# Properties predicted by machine learning for possibly hypothetical materials (not simulated directly)

Formula	Space group	Case	Theory	Remark	Result
Si57N26H17 glass (at.%, 1.981 g/cm3)	-	-	ML-r²SCAN+rVV10	a learned potential made the glass	ΔEf -0.30 eV per atom
HgSe2	Pa-3	-	ML-r²SCAN	-	average LTC at room temperature excluding isotope scattering, from r2SCAN Boltzmann transport calculations 0.56 W m⁻¹ K⁻¹
RhIn contact on diamond (001)	-	-	ML-r²SCAN with HSE06 band edges	this method failed a lab check	n-type Schottky barrier height 4.50 eV
Nb5C2	Imm2	-	ML-r²SCAN	-	predicted band gap Eg 0.00 eV
AgCuIn2S4	I-42m	strontium-on-silver substitution, at the chemical potential limit most favorable to the defect	ML-r²SCAN with HSE06 band edges	further charges may be stable	defect formation energy at mid-gap 1.26 eV
Ca6SrBi3F8	P4/mmm	(102) surface	ML-GGA-PBEsol	-	work function Φ 2.92 eV
MgSc2ON2	P2_1/m	(11-1) surface, from the bulk band edges	ML-HSE	-	valence band maximum below the vacuum level 4.37 eV
NbV3Ru4	R-3m	-	ML-r²SCAN	-	ΔEf -0.29 eV per atom
ordered Sn0.5Ge0.5Br2	P2/c	-	ML-r²SCAN+rVV10	-	predicted band gap Eg 2.51 eV
RuGaB	Fdd2	-	ML-r²SCAN	-	ħω_p 1.01 eV
orthorhombic LaYO3 (100) with an orthorhombic ZnGeN2 (010) overlayer	-	-	ML-r²SCAN+rVV10	this method failed a lab check	ideal work of separation 2.08 J m-2
Zn2InAlTe4	I-42m	-	ML-r²SCAN and r²SCAN+rVV10	-	ε(0) 14.3
ruthenium (Ru)	P6_3/mmc	Ir at infinite dilution	ML-r²SCAN	-	solution energy relative to the elemental solute -0.06 eV
TiAl (101)/YTaO4 (010) (M′-fergusonite structure) stack	-	-	ML-r²SCAN+rVV10 with HSE06 band edges	-	n-type Schottky barrier height 0.96 eV
Ge10Sb28Se62 glass	-	-	ML-r²SCAN with HSE06's shift	a learned potential made the glass; this method failed a lab check	predicted Tauc-plot optical bandgap 1.55 eV
Co2ZnAg	Fm-3m	(110) surface	ML-r²SCAN	-	work function Φ 4.53 eV
LaBi6SbS12	P3m1	-	ML-r²SCAN+rVV10	-	hole mass 1.44 m0
phosphorus (P)	R-3m	Sn at infinite dilution	ML-r²SCAN+rVV10	-	solution energy relative to the elemental solute 0.77 eV
Sr (111)/LiYF4 (101) (scheelite structure) stack	-	-	ML-r²SCAN+rVV10	this method failed a lab check	ideal work of separation 0.55 J m-2
In2AlAs3	I-4m2	(101) surface	ML-r²SCAN	-	E_surf 0.80 J m-2
beryllium chloride (BeCl2)	P-4m2	-	ML-r²SCAN+rVV10	-	predicted band gap Eg 6.38 eV
Sr2ZrRuO6	P2_1/c	-	ML-r²SCAN	-	predicted band gap Eg 0.00 eV
Al12Sb47Se41 glass	-	-	ML-r²SCAN+rVV10	a learned potential made the glass	mass density 5.19 g cm⁻³
Cu7Pd2Te12	P-31m	-	ML-r²SCAN	-	electron-phonon resistivity at 300 K 75 μΩ·cm
Hf3Ge2SiO12	C2/c	-	ML-r²SCAN	-	ε(0) 15.9
magnesium silicon nitride (MgSiN2)	Pna2_1	neutral nitrogen vacancy, N-rich	ML-r²SCAN	-	defect formation enthalpy ΔHf 5.77 eV
Rb2ZnO2	P21/c	-	ML-r²SCAN	-	rigidity modulus 12.5 GPa
NaBaAs	P-62m	-	ML-HSE	-	rigidity modulus 22.9 GPa
Ni3Co	Pm-3n	(100) surface	ML-GGA-PBEsol	-	E_surf 2.62 J m-2
amorphous Ba2Ga2O5 on 4H-SiC	-	-	ML-r²SCAN with hybrid band edges	a learned potential made the glass; this method failed a lab check	conduction-band offset ΔEc (barrier for electrons) -0.05 eV
MgSb2P2S7	I-4	-	ML-HSE	-	predicted band gap Eg 2.48 eV
Na2PbHgF8	C2/m	-	ML-r²SCAN	-	ΔEf -2.29 eV per atom